| crystal | symmetry | method | valence-band density-of-states effective mass [mₑ] |
|---|---|---|---|
| K3PrF6 | P21/c | ML-DFT-r2SCAN | 22.3 |